Calculated results with some random noise added

| Crystal | Symmetry | Case | Functional | Remark | Result |
|---|---|---|---|---|---|
| CoSi2 | - | P_Si–V_Si pair, fluorite-type | approximate r2SCAN | - | migration barrier (in all three dimensions) 2.25 eV |
| ZnTe | F-43m | Zr_int with charge +2, zinc-blende, unpaired electrons: 2 | approximate r2SCAN | The search reached its limit of time before it had tried every likely hop, so a lower path is likelier than usual; If the spin changes on the way, to 0 unpaired electrons, the barrier in r2SCAN could be as low as 1.25 eV | diffusion barrier (in all three dimensions) 2.07 eV |
| LaAlO3 | R-3c | Mn on interstitial sites with charge +2, rhombohedral, unpaired electrons: 3 | approximate r2SCAN | - | kinetic barrier to long-range diffusion (in all three dimensions) 2.87 eV |
| GaP | F-43m | -3 state of vacancy-mediated B_Ga (V_Ga partner), zinc-blende | approximate HSE06 | The lowest form's or the saddle's largest moves, in the smaller cell and then in HSE06, add up to over 0.8 Å, so HSE06's value is less sure | migration barrier (in all three dimensions) 3.47 eV |